ZnSbTe (C2/m), (100) surface | an ML model of the study of adsorption in HSE06 (starting from r2SCAN's structures) | fluorine adsorption energy calculated with the HSE06 hybrid functional 0.5 eV
tetragonal Mg2TiCo5B2 (No. 127), (100) surface | an ML model of the study of adsorption in HSE06+D4 (starting from r2SCAN's structures) | HSE06+D4 adsorption energy of hydrogen -1.2 eV
monoclinic Mg4Zr4Ta2Cr6In2C9 (No. 12), (001) surface | an ML model of the study of adsorption in HSE06+D4 (starting from r2SCAN's structures) | HSE06+D4 adsorption energy of oxygen -0.8 eV
Cd2Zn2Te3Se (Cmm2), (100) surface | an ML model of the study of adsorption in HSE06+D4 (starting from r2SCAN+rVV10's structures) | HSE06+D4 adsorption energy of sulfur 0.6 eV
monoclinic BaTi3Al4O13 (No. 15), (31-1) surface | an ML model of the study of adsorption in HSE06 (starting from r2SCAN's structures) | fluorine adsorption energy calculated with the HSE06 hybrid functional 0.6 eV
monoclinic Pu2O5 (No. 15), (111) surface | an ML model of the study of adsorption in HSE06+D4 (starting from r2SCAN's structures) | adsorption energy E_ads of CO calculated using HSE06 with the D4 dispersion correction -0.5 eV
monoclinic Cu2P7 (No. 12), (001) surface | ML-DFT-r2SCAN | NH3 adsorption energy using the regularized-restored SCAN (r²SCAN) functional -0.8 eV
monoclinic Sr2ZnO3 (No. 15), (10-1) surface | an ML model of the study of adsorption in HSE06 (starting from r2SCAN's structures) | fluorine adsorption energy calculated with the HSE06 hybrid functional 0.5 eV
cubic AgSn3 (No. 221), (111) surface | ML-RPBE | Ead of O using RPBE 0.9 eV
orthorhombic ZrPdAs (No. 59), (102) surface | an ML model of the study of adsorption in HSE06+D4 (starting from r2SCAN+rVV10's structures) | adsorption energy E_ads of CO calculated using HSE06 with the D4 dispersion correction -1.8 eV
orthorhombic ordered TiGe0.5Si1.5 (No. 20), (100) surface | ML-RPBE | DFT-RPBE CO adsorption energy -1.5 eV
tetragonal CaPd5Ga2 (No. 139), (114) surface | ML-DFT-r2SCAN | r2SCAN-calculated carbon adsorption energy ΔE_C 2.9 eV
tetragonal CaAu11 (No. 141), (001) surface | ML-DFT-r2SCAN | CH3 adsorption energy using the regularized-restored SCAN (r²SCAN) functional 0.6 eV
Ni4HfGe3 (Pc), (10-2) surface | ML-RPBE | Ead of Cl using RPBE -1.7 eV
CrV6Sb3O24 (R3), (10-14) surface | ML-RPBE | Ead of N using RPBE 2.0 eV
tetragonal Au4Ag5 (No. 139), (301) surface | an ML model of the study of adsorption in HSE06+D4 (starting from r2SCAN+D4's structures) | adsorption energy E_ads of CO calculated using HSE06 with the D4 dispersion correction -0.4 eV